Machine-learning estimates, not calculations

Calculations on F on P's site next to S on P's site in zinc-blende GaP (space group F-43m) with surrogate HSE06 hybrid DFT (remark: shallow levels aren't counted) yield a transition level above valence band (+1/-1) of 1.62 eV.
Calculations on a Ge–P defect pair (Ge_Si–P_Si) in beta-silicon nitride (space group P6_3/m) with ML-HSE06 hybrid DFT (remark: shallow levels aren't counted) yield a transition level above valence band (+1/-1) of 3.9 eV.
With ML-HSE06 hybrid DFT, we obtain for La on W's site next to interstitial Co in 2H-WS2 (space group P63/mmc) (remark: shallow levels aren't counted) a transition level above valence band (0/-1) of 0.56 eV.
Calculations on P on Ga's site next to interstitial F in β-Ga2O3 (space group C2/m) with estimated HSE06 hybrid DFT (remark: shallow levels aren't counted) yield a transition level above valence band (+1/-1) of 3.91 eV.
Calculations on a Cu–In defect pair (Cu_Zr–In_Hf) in HZO (space group Pc) (modeled as an ordered alloy) with surrogate HSE06 hybrid DFT (remark: shallow levels aren't counted) yield a transition level above valence band (-3/-4) of 3.24 eV.
With ML-predicted HSE06 hybrid DFT, we obtain for a H–Li defect pair (H_i–Li_i) in α-aluminium oxide (remark: shallow levels aren't counted) a transition level above valence band (0/-2) of 8.09 eV.
With surrogate HSE06 hybrid DFT, we obtain for an As–Be defect pair (As_O–Be_Ti) in tetragonal strontium titanium oxide (space group I4/mcm) (remark: shallow levels aren't counted) a transition level above valence band (-1/-2) of 2.31 eV.
With surrogate HSE06 hybrid DFT, we obtain for a Be–S defect pair (Be_C–S_C) in 3C-silicon carbide (remark: shallow levels aren't counted) a transition level above valence band (+2/+1) of 0.19 eV.
With ML-predicted HSE06 hybrid DFT, we obtain for a Hf–W defect pair (Hf_Al–W_Al) in wurtzite aluminum nitride (space group P6_3mc) (remark: shallow levels aren't counted) a transition level above valence band (+4/+3) of 0.94 eV.
Calculations on a Se–vacancy defect pair (Se_N–V_B) in h-boron nitride (space group P6_3/mmc) with ML-predicted HSE06 hybrid DFT (remark: shallow levels aren't counted) yield a transition level above valence band (+1/0) of 0.84 eV.
Calculations on As on O's site next to interstitial N in monoclinic HfO2 (space group P21/c) with surrogate HSE06 hybrid DFT (remark: shallow levels aren't counted) yield a transition level above valence band (+7/+6) of 0.68 eV.
Calculations on a vacancy–N defect pair (V_Si–N_i) in diamond cubic silicon with estimated HSE06 hybrid DFT (remark: shallow levels aren't counted) yield a transition level above valence band (0/-1) of 0.78 eV.
With estimated HSE06 hybrid DFT, we obtain for a Li–Si defect pair (Li_Zn–Si_O) in wurtzite zinc(II) oxide (remark: shallow levels aren't counted) a transition level above valence band (+4/+3) of 0.65 eV.
Calculations on a Li–Zn defect pair (Li_Ge–Zn_Ge) in argutite (germanium oxide) with ML-estimated HSE06 hybrid DFT (remark: shallow levels aren't counted) yield a transition level above valence band (0/-1) of 1 eV.
With surrogate HSE06 hybrid DFT, we obtain for a N–Na defect pair (N_O–Na_i) in bixbyite indium sesquioxide (space group Ia-3) (remark: shallow levels aren't counted) a transition level above valence band (+3/+2) of 1.13 eV.
With ML-estimated HSE06 hybrid DFT, we obtain for an Al–Ta defect pair (Al_W–Ta_W) in 2H-tungsten diselenide (remark: shallow levels aren't counted) a transition level above valence band (-1/-2) of 0.73 eV.